Note: every value here is a machine-learned estimate of the named method's result; none was calculated or measured. Some random noise has been added.

The short answer is that the surrogate HSE06 binding energy of the complex for neutral pair from neutral constituents (> 0 is attractive) for a defect pair of substitutional Ge on the Be site and substitutional P on the O site in bromellite (BeO) is 6.5 eV.
At the surrogate HSE06 level, the binding energy (positive if they attract) (between neutral defects) for the (Cr_i + P_O) complex in hexagonal La2O3 (No. 164) is 4.30 eV.
Modelling Si-ended La2SiO5(010) covered first with 11.3 atoms of fluorine per square nanometre and then with K(110) (remark: not checked against measurements) with surrogate r2SCAN, one finds that the separation energy per unit area (after relaxation, impurity kept on the side that minimizes the energy) is 0.02 J m⁻².
The relaxed separation work (lower of the values for leaving the impurity on the film or on the substrate) for a layer of V(110) on a substrate of rutile-type TiO2(100) with 0.77 ML of aluminum sandwiched between them (remark: this method failed a lab check: a work of adhesion's change between two substrates), according to surrogate r2SCAN+rVV10, is about 1.7 J m⁻².
Question: For Zn(0001) on β-gallia-type Ga2O3(100) with fluorine at a dose of 8.5e14 cm^-2 trapped beneath the film (remark: not checked against measurements), what is the relaxed adhesion energy (work per area to split the interface, minimized over which surface keeps the impurity) in surrogate r2SCAN? Answer: 0.53 J m⁻².
Surrogate HSE06 binding energy (neutral defects, > 0 is attractive) for the beryllium–zirconium complex (Be_Si–Zr_i) in zinc-blende Si0.5Ge0.5 (an ordered alloy): 2.38 eV.
